{"compound": "glassy Si15.5Sc12.9Mg7.2Ti2.3O62.1", "method": "ML-r²SCAN", "remark": "a learned potential made the glass", "E_form [eV atom⁻¹]": -3.19}
{"compound": "amorphous Si71Al29 oxynitride with 26% N", "method": "ML-r²SCAN", "remark": "a learned potential made the glass", "E_form [eV atom⁻¹]": -2.40}
{"compound": "glassy Si33.8Sc1.8O52.8N11.6", "method": "ML-r²SCAN", "remark": "a learned potential made the glass", "E_form [eV atom⁻¹]": -2.54}
{"compound": "glassy LaSbS (atomic ratio La:Sb:S = 38:28:34)", "method": "ML-r2SCAN+D3", "remark": "a learned potential made the glass", "E_form [eV atom⁻¹]": -1.38}